| crystal | space group | functional | result |
|---|---|---|---|
| TaNb2Bi | P4/nmm, tetragonal | ML-r2SCAN | intraband plasma frequency 3.83 eV |
| Hf4CoCu | P4/mmm, tetragonal | ML-r2SCAN | intraband plasma frequency 3.39 eV |
| ZnGa4Ir3Pt3Rh | P3m1, trigonal | ML-r2SCAN | intraband plasma frequency 4.98 eV |
| Ba3Zn4In2 | C2/m, monoclinic | ML-r2SCAN | intraband plasma frequency 2.83 eV |
| NiRhO2 | Pmm2, orthorhombic | ML-r2SCAN | intraband plasma frequency 3.95 eV |
| RbHgSb | P63/mmc, hexagonal | ML-r2SCAN | intraband plasma frequency 0.69 eV |
| Ti8Al | I4/mmm, tetragonal | ML-r2SCAN+rVV10 | intraband plasma frequency 2.41 eV |
| Hf8In9Ge3Ir8 | P6/mmm | ML-r2SCAN | intraband plasma frequency 2.26 eV |
| Y2Ni15Pd2 | R-3m, rhombohedral | ML-r2SCAN, from the Fermi surface | average plasma frequency 3.30 eV |
| Sr2NiIrIn4 | Amm2, orthorhombic | ML-r2SCAN | intraband plasma frequency 3.93 eV |
| ScPd2Si | Fm-3m, cubic | ML-r2SCAN | intraband plasma frequency 4.69 eV |
| PdAlTe2 | R3m, rhombohedral | ML-r2SCAN+rVV10 | intraband plasma frequency 3.56 eV |
| LuIr2Si | I41/amd, tetragonal | ML-r2SCAN | intraband plasma frequency 2.57 eV |
| Hf10Ni3Rh15 | P-62m, hexagonal | ML-r2SCAN | intraband plasma frequency 2.58 eV |
| Ti3Te | Pm-3m, cubic | ML-r2SCAN | intraband plasma frequency 3.64 eV |
| CaLa5 | Immm, orthorhombic | ML-r2SCAN | intraband plasma frequency 2.45 eV |
| Sc3Ir4Sn | R-3m, rhombohedral | ML-r2SCAN | intraband plasma frequency 3.34 eV |
| LuFe12Si2B4 | I4/mmm | ML-r2SCAN | intraband plasma frequency 3.00 eV |
| La2YPd4Ru3 | P-4m2, tetragonal | ML-r2SCAN | intraband plasma frequency 2.87 eV |
| Mg3Mn3AuZn2 | P-62m | ML-r2SCAN | intraband plasma frequency 3.67 eV |
| Mg7NiPdAu | Amm2 | ML-r2SCAN | intraband plasma frequency 5.53 eV |
| Ta3Fe4Mo2 | P-3m1 | ML-r2SCAN | intraband plasma frequency 2.91 eV |
| DyGeAl | P63/mmc, hexagonal | ML-r2SCAN | Drude plasma frequency calculated with r2SCAN 3.32 eV |
| LiMnNbSe4 | Imma, orthorhombic | ML-r2SCAN+rVV10 | intraband plasma frequency 1.71 eV |